Machine-learning estimates, not calculations

estimated r²SCAN+rVV10 run on Ni3Sn4(100) [C2/m]/RuAl(110) [Pm-3m] interface finished: work per unit area to separate the interface into two free surfaces = 3.26 J m⁻²
estimated r²SCAN+rVV10 run on MgCu2(111) [Fd-3m]/B(10-11) [R-3m] interface (remark: this method failed a lab check: work of separation) finished: work per unit area to separate the interface into two free surfaces = 3.87 J m⁻²
estimated r²SCAN+rVV10 run on W(100) [Im-3m]/TaAs2(20-1) [C2/m] interface finished: work per unit area to separate the interface into two free surfaces = 3.92 J m⁻²
estimated r²SCAN+rVV10 run on Fm-3m Al(111) on Pm-3m Na3OCl(100) (remark: this method failed a lab check: work of separation) finished: work per unit area to separate the interface into two free surfaces = 1.48 J m⁻²
estimated r²SCAN+rVV10 run on NdCd(100) [Pm-3m]/HoTl(111) [Pm-3m] interface finished: work per unit area to separate the interface into two free surfaces = 2.14 J m⁻²
estimated r²SCAN+rVV10 run on Sc(0001)/N-terminated Ta2N(−12−11) interface (remark: this method has passed no lab check, and failed one on pairs that react) finished: reversible work per unit area to separate the interface into two free surfaces = 4.01 J m⁻²
estimated r²SCAN+rVV10 run on InP(100) [F-43m]/ThOS(001) [P4/nmm] interface finished: work per unit area to separate the interface into two free surfaces = 0.79 J m⁻²
estimated r²SCAN+rVV10 run on I4/mmm Mn2Au(001) on P4/nmm PrOCl(001) (remark: this method failed a lab check: work of separation) finished: work per unit area to separate the interface into two free surfaces = 0.45 J m⁻²
estimated r²SCAN+rVV10 run on Pm-3m BaNbO3(111) on P6/mmm YB2(10-11) finished: work per unit area to separate the interface into two free surfaces = 3.21 J m⁻²
estimated r²SCAN+rVV10 run on ZrTe3(001) [P2_1/m]/TiSi2(010) [Fddd] interface finished: work per unit area to separate the interface into two free surfaces = 0.84 J m⁻²
estimated r²SCAN+rVV10 run on Li2S(110) [Fm-3m]/BaSiF6(11-20) [R-3m] interface finished: work per unit area to separate the interface into two free surfaces = 0.38 J m⁻²
estimated r²SCAN+rVV10 run on Cmcm YSi(010) on P63/mmc VP(10-10) finished: work per unit area to separate the interface into two free surfaces = 2 J m⁻²
estimated r²SCAN+rVV10 run on Al(111) on B-ended YB2(0001) (aluminium diboride structure) (remark: this method has passed no lab check, and failed one on pairs that react) finished: reversible work per unit area to separate the interface into two free surfaces = 3.79 J m⁻²
estimated r²SCAN+rVV10 run on TaB2(10-11) [P6/mmm]/NbAs(101) [I4_1md] interface finished: work per unit area to separate the interface into two free surfaces = 2.35 J m⁻²
estimated r²SCAN+rVV10 run on FeRh(110) [Pm-3m]/ZnAs(100) [Pbca] interface (remark: this method failed a lab check: work of separation) finished: work per unit area to separate the interface into two free surfaces = 1.9 J m⁻²
estimated r²SCAN+rVV10 run on Mo2B(101) [I4/mcm]/NiGe(001) [Pnma] interface finished: work per unit area to separate the interface into two free surfaces = 3.78 J m⁻²
estimated r²SCAN+rVV10 run on Au(001)/SrO-terminated SrTiO3(001) interface (remark: this method failed a lab check: a work of adhesion's change between two substrates) finished: reversible work per unit area to separate the interface into two free surfaces = 0.85 J m⁻²
estimated r²SCAN+rVV10 run on Cr(110)/β-gallia-structured Ga2O3(010) interface (remark: this method failed a lab check: a work of adhesion's change between two substrates) finished: reversible work per unit area to separate the interface into two free surfaces = 3.1 J m⁻²
estimated r²SCAN+rVV10 run on CuSe2(001) [Pnnm]/Pt2Ge(10-11) [P-62m] interface finished: work per unit area to separate the interface into two free surfaces = 1.52 J m⁻²
estimated r²SCAN+rVV10 run on MoB(001) [I4_1/amd]/Cu2CdGeTe4(001) [I-42m] interface (remark: this method failed a lab check: work of separation) finished: work per unit area to separate the interface into two free surfaces = 1.49 J m⁻²
estimated r²SCAN+rVV10 run on Pnma MoO3(100) on Pnnm InS(010) finished: work per unit area to separate the interface into two free surfaces = 0.38 J m⁻²
estimated r²SCAN+rVV10 run on Pm-3m LaPd3(100) on Cmc21 Ag2GeS3(110) (remark: this method failed a lab check: work of separation) finished: work per unit area to separate the interface into two free surfaces = 2.24 J m⁻²
estimated r²SCAN+rVV10 run on Pt3Si(11-1) [C2/m]/TiAl3(112) [I4/mmm] interface finished: work per unit area to separate the interface into two free surfaces = 4.08 J m⁻²
estimated r²SCAN+rVV10 run on YbIn(100) [Pm-3m]/Cu2SnTe3(010) [Imm2] interface finished: work per unit area to separate the interface into two free surfaces = 1.84 J m⁻²
estimated r²SCAN+rVV10 run on InF3(10-14) [R-3c]/MgF2(110) [P4_2/mnm] interface finished: work per unit area to separate the interface into two free surfaces = 1.09 J m⁻²
estimated r²SCAN+rVV10 run on BAs(100) [F-43m]/MgSe2(100) [Pa-3] interface finished: work per unit area to separate the interface into two free surfaces = 1.08 J m⁻²
estimated r²SCAN+rVV10 run on Ccce AuSn4(001) on R-3 CaPtF6(01-12) (remark: this method failed a lab check: work of separation) finished: work per unit area to separate the interface into two free surfaces = 0.69 J m⁻²
estimated r²SCAN+rVV10 run on La(111) [Fm-3m]/CuAl2(101) [I4/mcm] interface finished: work per unit area to separate the interface into two free surfaces = 2.47 J m⁻²
estimated r²SCAN+rVV10 run on RuAl(110)/corundum-structured Ga2O3(0001) interface (remark: this method failed a lab check: a work of adhesion's change between two substrates) finished: reversible work per unit area to separate the interface into two free surfaces = 1.57 J m⁻²
estimated r²SCAN+rVV10 run on MoO2(101) [P4_2/mnm]/TmMg(100) [Pm-3m] interface finished: work per unit area to separate the interface into two free surfaces = 4.2 J m⁻²
estimated r²SCAN+rVV10 run on La(111) [Fm-3m]/KAgO(110) [I4/mmm] interface (remark: this method failed a lab check: work of separation) finished: work per unit area to separate the interface into two free surfaces = 1.92 J m⁻²
estimated r²SCAN+rVV10 run on Cu(001)/Pb-terminated PbTiO3(100) interface (remark: this method failed a lab check: a work of adhesion's change between two substrates) finished: reversible work per unit area to separate the interface into two free surfaces = 0.86 J m⁻²